Calculated results with some random noise added

Formula; Symmetry; System; Functional; Remark; Result
zinc-blende ZnS; F-43m, no. 216; vacancy–chlorine defect pair (V(S)–Cl(S)); approximate HSE06; -; binding energy (isolated defects minus complex) for Cl(S)• + V(S)× -> (Cl(S)-V(S))• 0.27 eV
ordered Hf₀.₅Zr₀.₅O₂; Pc, no. 7; tantalum–scandium defect pair (Ta(Hf)–Sc(Hf)), ordered arrangement of the alloy atoms; approximate HSE06; "some electrons of Sc_Hf–Ta_Hf(-4) may be the host's own; some electrons of Sc_Hf–Ta_Hf(-5) may be the host's own"; charge-state transition level (4-/5-) referenced to the VBM 5.82 eV
gallium antimonide; -; vacancy–silicon defect pair (V(Ga)–Si(Sb)); approximate HSE06; Si_Sb–v_Ga can rearrange into a lower defect; binding energy (isolated defects minus complex) for Fermi energy at the conduction band edge -0.89 eV
beta-silicon nitride; P6₃/m, no. 176; vacancy–hafnium defect pair (V(Si)–Hf(Si)); approximate HSE06; "the host may rearrange around Hf_Si–v_Si(-2); Hf_Si–v_Si(-4) may not be converged; Hf_Si–v_Si can rearrange into a lower defect"; charge-state transition level (2-/4-) referenced to the VBM 2.94 eV
monoclinic zirconia; -; vacancy–germanium defect pair (V(O)–Ge(Zr)); approximate HSE06; -; binding energy (isolated defects minus complex) for Fermi energy at mid-gap 0.97 eV
germanium; -; antimony–sulfur defect pair (Sb(Ge)–S(Ge)); approximate HSE06; at or just beyond a band edge in HSE06; charge-state transition level (+/-) referenced to the VBM 0.59 eV
HfO2; Pca21; Sr on Hf's site next to Ta on Hf's site; approximate HSE06; "the host may rearrange around Sr_Hf–Ta_Hf(+2); the host may rearrange around Sr_Hf–Ta_Hf(+1)"; charge-state transition level (2+/+) under the CBM 5.29 eV
rhombohedral lanthanum aluminate; -; Sᵢ diffusion, charge state -2; approximate r2SCAN; -; three-dimensional migration energy 2.67 eV
rutile (titanium dioxide); -; hydrogen–aluminum defect pair (Hᵢ–Al(Ti)); approximate HSE06; sensitive to the host's soft mode; binding energy (isolated defects minus complex) for Fermi energy at mid-gap 0.07 eV
hafnon (hafnium silicate); -; nitrogen–aluminum defect pair (N(O)–Al(Si)); approximate HSE06; -; binding energy (isolated defects minus complex) for Al(Si)′ + N(O)•••• -> (Al(Si)-N(O))••• 4.21 eV
monoclinic gallium oxide; -; nitrogen–magnesium defect pair (N(O)–Mg(Ga)); approximate HSE06; "Mg_Ga–N_O(+1) is lower with its parts further apart; Mg_Ga–N_O(+1) has rearranged away from the named sites; the host may rearrange around Mg_Ga–N_O(+1)"; charge-state transition level (+/0) under the CBM 2.1 eV
bixbyite In2O3; Ia-3; N on O's site next to interstitial F; approximate HSE06; "N_O–F_i(+3) can rearrange into a lower defect; N_O–F_i(+3) is lower with its parts further apart; N_O–F_i(+1) can rearrange into a lower defect; the host may rearrange around N_O–F_i(+1); N_O–F_i can rearrange into a lower defect"; charge-state transition level (3+/+) referenced to the VBM 1.22 eV
2H-MoS2; P63/mmc; W on Mo's site next to a vacancy of S; approximate HSE06; -; binding energy (isolated defects minus complex) for Fermi energy at the conduction band edge -0.16 eV
cubic yttrium oxide; -; hydrogen–vacancy defect pair (Hᵢ–V(Y)); approximate HSE06; -; binding energy (isolated defects minus complex) for neutral defects 4.29 eV
IGZO; P2/m, no. 10; tin–lithium defect pair (Sn(In)–Li(Zn)), ordered arrangement of the alloy atoms; approximate HSE06; -; charge-state transition level (+/0) referenced to the VBM 0.31 eV
alpha-quartz silica; -; nitrogen–arsenic defect pair (N(O)–As(Si)); approximate HSE06; the host may rearrange around As_Si–N_O(-2); binding energy (isolated defects minus complex) for Fermi energy at the conduction band edge -0.82 eV